Estimates from a network trained on simulations for possibly hypothetical materials:

Nd3In3CoCu9Ge5 (C2) / ML-r2SCAN meta-GGA / shear modulus 52 GPa
Y5Ge6 (Cmcm, orthorhombic) / ML-r2SCAN meta-GGA / shear modulus 52 GPa
MnCu4Se4 (R-3m, rhombohedral) / ML-r2SCAN+D4 / shear modulus 18.3 GPa
SnPd9Cr2 (P4/mmm, tetragonal) / ML-r2SCAN meta-GGA / shear modulus 55 GPa
NdNa3Br6 (R3, rhombohedral) / ML-r2SCAN+rVV10 / shear modulus 8.3 GPa
GdPb2KO4 (Cmm2, orthorhombic) / ML-r2SCAN+rVV10 / shear modulus 21.9 GPa
HfGaTe (P4/nmm, tetragonal) / ML-r2SCAN meta-GGA / shear modulus 54 GPa
PdTh2C2 (I4/mmm, tetragonal) / ML-r2SCAN meta-GGA / shear modulus 55 GPa
Zn3Ti10SrAs9O44 (R-3c, rhombohedral) / ML-r2SCAN+U / shear modulus 63 GPa
Mo2HfO8 (Pmm2, orthorhombic) / ML-r2SCAN+U+rVV10 / shear modulus 29.3 GPa
Sn2NiSr2 (P-3m1, trigonal) / ML-r2SCAN meta-GGA / shear modulus 20.8 GPa
Ho3Sb2Se7 (Cm, monoclinic) / ML-r2SCAN meta-GGA / shear modulus 20.9 GPa